Estimates for ideal, clean interfaces

Pnma CoB(210) on P4/mmm TiAl(001) by ML-predicted r²SCAN+rVV10 => work of separation 5.15 J/m²
tetragonal TaO2(100)/CuAu-type NbIr(101) by ML-predicted r²SCAN+rVV10 => work of separation 3.44 J/m²
B2 NdCd(100)/hexagonal Pt2Ge(10-10) by ML-predicted r²SCAN+rVV10 => work of separation 4 J/m²
tetragonal MoO2(101)/rhombohedral Sb2Te3(0001) by ML-predicted r²SCAN+rVV10 (remark: this method failed a lab check: work of separation) => work of separation 0.61 J/m²
cubic CoGa(110)/rhombohedral KLaTe2(10-14) by ML-predicted r²SCAN+rVV10 (remark: this method failed a lab check: work of separation) => work of separation 0.81 J/m²
trigonal Er2O2Se(01-11)/orthorhombic AlGaN2(100) [wurtzite (11-20)] by ML-predicted r²SCAN+rVV10 => work of separation 1.5 J/m²
I4/mmm NbGa3(112) on Fm-3m Al(100) by ML-predicted r²SCAN+rVV10 => work of separation 2.27 J/m²
face-centered cubic Pd(111)/cubic Ca(110) by ML-predicted r²SCAN+rVV10 => work of separation 3.27 J/m²
cubic RbI(110)/rhombohedral Ga2O3(01-12) by ML-predicted r²SCAN+rVV10 => work of separation 0.44 J/m²
face-centered cubic Pt(110)/SiC(110) (F-43m) by ML-predicted r²SCAN+rVV10 (remark: this method failed a lab check: work of separation) => work of separation 3.83 J/m²
Pm-3m NbO(100) on Fd-3m HfW2(100) by ML-predicted r²SCAN+rVV10 => work of separation 4.23 J/m²
trigonal Sb2Te(0001)/rhombohedral Ca2Pt3O8(0001) by ML-predicted r²SCAN+rVV10 (remark: this method failed a lab check: work of separation) => work of separation 0.43 J/m²